Predictions of a model fitted to DFT for real and hypothetical materials:

ML-r2SCAN+rVV10 predicts that glassy Si25B8.7Ti1O65.2 (remark: a learned potential made the glass) has a mass density of 2.14 g cm⁻³.
ML-r2SCAN+rVV10 gives glassy Hf28.7Mg4.9Si1.4O65 (remark: a learned potential made the glass) a mass density of 8.65 g cm⁻³.
ML-r2SCAN+rVV10 gives amorphous Si58B42 oxide (remark: a learned potential made the glass) a mass density of 2.06 g cm⁻³.
ML-r2SCAN+rVV10 predicts that amorphous Ge41Se21Te38 (remark: a learned potential made the glass) has a mass density of 5.13 g cm⁻³.
ML-r2SCAN+rVV10 gives glassy Al22.6Si11.1Zr3.3O62.9 (remark: a learned potential made the glass) a mass density of 3.10 g cm⁻³.
ML-r2SCAN+rVV10 predicts that glassy GeSbSeS (atomic ratio Ge:Sb:Se:S = 14:6:8:72) (remark: a learned potential made the glass) has a mass density of 2.78 g cm⁻³.
ML-r2SCAN+rVV10 gives glassy Ba20.3W11.4Ta3.9O64.3 (remark: a learned potential made the glass) a mass density of 5.95 g cm⁻³.
ML-r2SCAN+rVV10 gives glassy La27.1Ti17.3O16.1N39.5 (remark: a learned potential made the glass) a mass density of 5.65 g cm⁻³.
ML-r2SCAN+rVV10 predicts that glassy Ge26.2Ga2.7Si2.7W1.7O66.8 (remark: a learned potential made the glass) has a mass density of 3.71 g cm⁻³.
ML-r2SCAN+rVV10 gives glassy Sr17.7P13.7Ti5.5O63 (remark: a learned potential made the glass) a mass density of 3.83 g cm⁻³.
ML-r2SCAN+rVV10 gives amorphous Ti54Sb46 oxide (remark: a learned potential made the glass) a mass density of 4.78 g cm⁻³.
ML-r²SCAN predicts that glassy CoFeSiB (atomic ratio Co:Fe:Si:B = 23:19:13:45) (remark: a learned potential made the glass) has a mass density of 6.39 g cm⁻³.